- F40 Fe2 Np3 Sr4 Zr3 (P1): ML-r2SCAN energy of formation -3.74 eV/atom
- amorphous SiO2/HfO2 with an oxide layer of 75% Ta and 25% Tm: ML-r2SCAN (remark: a learned potential made the glass; this method failed a lab check; the HfO2 is largely crystalline) threshold shift -0.092 V